CaTiO₃ (C2/c, no. 15) / ML-PBE0 / electronic permittivity 3.49